# Values estimated by a neural network (not calculations)

[ML-RPBE] Pd3O4 (Fd-3m), (111) surface: adsorption energy of CO by RPBE = -1.40 eV
[an ML model of the study of adsorption in HSE06 (starting from r2SCAN's structures)] K2Na2Li8Sn3Sb (110) (#221): adsorption energy of N by HSE06 = 0.20 eV
[an ML model of the study of adsorption in HSE06 (starting from r2SCAN's structures)] Ca2VRu7P3 (I-4m2), (100) surface: adsorption energy of CO by HSE06 = -2.59 eV
[an ML model of the study of adsorption in HSE06+D4 (starting from r2SCAN+rVV10's structures)] CuSe2O5 (100) (#15): adsorption energy of H by HSE06+D4 = -0.02 eV
[ML-RPBE] Y4Pt9Mg24 (C2/m), (31-2) surface: adsorption energy of H by RPBE = -0.50 eV
[ML-RPBE] AcAl (110) (#221): adsorption energy of N by RPBE = -1.30 eV
[ML-RPBE] TiZr2C3 (P-3m1), (01-12) surface: adsorption energy of OH by RPBE = -0.05 eV
[ML-BEEF-vdW, on RPBE's structures] Mg2CIr (001) (#123): adsorption energy of H by BEEF-vdW = -0.33 eV
[an ML model of the study of adsorption in HSE06 (starting from r2SCAN's structures)] Mo3CrB8 (100) (#123): adsorption energy of CO by HSE06 = -1.94 eV
[ML-RPBE] Pd3Sn2S2 (R-3m), (0001) surface: adsorption energy of H by RPBE = 0.25 eV
[an ML model of the study of adsorption in HSE06+D4 (starting from r2SCAN's structures)] S4GaAl3 (P6/mmm), (0001) surface: adsorption energy of CO by HSE06+D4 = -0.12 eV
[ML-r2SCAN] Co2RhInSn2 (131) (#65): adsorption energy of H by r2SCAN = -0.67 eV